{"compound": "amorphous Nb73Te27 oxide", "method": "ML-r²SCAN+rVV10", "remark": "a learned potential made the glass", "material density [g/cm³]": 4.59}
{"compound": "F₁₈Fr₆Gd₃K₂Rb", "space_group": "P1̄, no. 2", "method": "ML-DFT-r2SCAN", "static dielectric constant ε_0": 8.9}
{"compound": "Sc3Ni2Pd", "space_group": "P4/mmm", "method": "ML-DFT-r2SCAN", "plasma frequency ω_p [eV]": 5.98}
{"compound": "CdGe₄Ni₂Tm₄(010) surface", "space_group": "C2/m, no. 12", "method": "ML-DFT-r2SCAN", "work function Φ [eV]": 4.05}
{"compound": "Co₄Si₄Tb", "space_group": "P4₂/nmc, no. 137", "method": "ML-DFT-r2SCAN", "rigidity modulus [GPa]": 100}
{"compound": "GeNi(001) surface", "space_group": "Pnma, no. 62", "method": "ML-RPBE", "RPBE-calculated adsorption energy E_ads for CH₃ [eV]": 0.71}
{"compound": "PbSnO3/LaSc0.75In0.25O3 on SrTiO3(001)", "method": "an ML model of a dielectric-dependent hybrid + SOC", "remark": "this method failed a lab check", "valence band offset of PbSnO₃ with respect to LaSc₀.₇₅In₀.₂₅O₃ [eV]": 0.53}
{"compound": "TlGeS2", "space_group": "Pnma", "system": "Cl on S's site, in the growth that favours it most", "method": "ML-r²SCAN+rVV10 with HSE06 band edges", "remark": "further charges may be stable", "E_form (E_F at midgap) [eV]": 0.50}
{"compound": "amorphous Si72Ca28", "method": "ML-r²SCAN+rVV10", "remark": "a learned potential made the glass", "formation energy [eV per atom]": -0.11}
{"compound": "C₄H₁₈ZnCl₂O₈", "space_group": "C2/c, no. 15", "method": "ML-r²SCAN+rVV10", "electron effective mass m* [mₑ]": 0.80}
{"compound": "CoTcTi(001) surface", "space_group": "I4mm, no. 107", "method": "ML-DFT-r2SCAN", "specific surface energy [J/m2]": 2.64}
{"compound": "PtSnV₆", "space_group": "Pm3̄, no. 200", "method": "ML-DFT-r2SCAN", "plasma frequency ω_p [eV]": 1.94}
{"compound": "rock-salt InTe(100) grown on cubic MgS(100)", "method": "ML-r²SCAN+rVV10", "remark": "this method failed a lab check", "work of separation W_sep [J/m2]": 0.35}
{"compound": "Cs2K9Te4P6Au3", "space_group": "Pnma", "method": "ML-r²SCAN+rVV10", "E_f [eV per atom]": -0.78}
{"compound": "Na₂O₇TeU", "space_group": "Ama2, no. 40", "method": "ML-DFT-r2SCAN", "incompressibility [GPa]": 86}
{"compound": "YRu/a-Al₂O₃ interface", "method": "ML-DFT-r2SCAN", "remark": "a learned potential made the glass; this method failed a lab check", "effective workfunction Φ_eff [eV]": 3.38}
{"compound": "SrY4Ti7SiAgBi4", "space_group": "Fmmm", "method": "ML-DFT-PBEsol", "predicted bandgap energy [eV]": 0.00}
{"compound": "Bi₄Ni₃Th₃", "space_group": "I4̄3d, no. 220", "system": "temperature: 300", "method": "ML-DFT-r2SCAN", "lattice contribution to the thermal conductivity at 300 K (directional average, single isotope per element, r2SCAN + BTE) [W/(m·K)]": 3.01}
{"compound": "Ba₃O₉Sc₄", "space_group": "R3̄m, no. 166", "system": "potassium substitutional on barium", "method": "ML-r²SCAN with HSE06 band edges", "remark": "further charges may be stable", "(−/0) acceptor level above the valence band [eV]": 0.56}
{"compound": "ClNO", "space_group": "P2₁2₁2₁, no. 19", "method": "ML-DFT-HSE06", "predicted bandgap energy [eV]": 3.20}
{"compound": "NaO₂₁Ra₃Ta₃Zr₅", "space_group": "Cmc2₁, no. 36", "method": "ML-DFT-r2SCAN", "lattice contribution to the thermal conductivity at 300 K (directional average, single isotope per element, r2SCAN + BTE) [W/(m·K)]": 1.72}
{"compound": "Ag₂Br₄CaCdCl₂", "space_group": "P1̄, no. 2", "method": "ML-r²SCAN+rVV10", "hole effective mass m_h* [mₑ]": 2.36}
{"compound": "BCaSi(101) surface", "space_group": "Pnma, no. 62", "method": "ML-DFT-r2SCAN", "work function Φ [eV]": 2.55}
{"compound": "P21/c La2Si2O7(011) on Pnnm InS(010)", "method": "ML-r²SCAN+rVV10", "remark": "this method failed a lab check", "work of separation W_sep [J/m2]": 0.60}
{"compound": "Nb₃Sb/a-ZrO₂ interface", "method": "ML-DFT-r2SCAN", "remark": "a learned potential made the glass", "rigid work of separation [J/m2]": 1.31}
{"compound": "Te dissolved in Al at 500 K", "method": "ML-DFT-r2SCAN", "intergranular segregation free energy [eV]": -1.09}
{"compound": "amorphous Al56Ni44 oxynitride with 25% N", "method": "ML-r²SCAN+rVV10", "remark": "a learned potential made the glass", "tensile modulus [GPa]": 145}
{"compound": "K2ZnP2O7", "space_group": "P42/mnm", "method": "ML-DFT-r2SCAN", "remark": "without LO-TO splitting", "highest phonon wavenumber at q = 0 (without LO–TO splitting) [1/cm]": 1211}
{"compound": "CoLa₁₆Ni₇O₃₂", "space_group": "P2/m, no. 10", "method": "ML-r²SCAN+U", "rigidity modulus [GPa]": 56}
{"compound": "Mn", "space_group": "I4̄3m, no. 217", "system": "isolated Sr impurity", "method": "ML-DFT-r2SCAN", "solution energy relative to the elemental solute [eV]": 2.50}
{"compound": "O₅SiY₂", "space_group": "P2₁/c, no. 14", "system": "erbium substitutional on yttrium, optimal growth conditions for forming the defect", "method": "ML-r²SCAN with HSE06 band edges", "remark": "further charges may be stable", "E_form (E_F at midgap) [eV]": 0.08}
{"compound": "Zn₂₃Sb₃₅Se₄₂ glass", "method": "ML-r²SCAN with HSE06's shift", "remark": "a learned potential made the glass; this method failed a lab check", "predicted Tauc gap energy E_T [eV]": 0.86}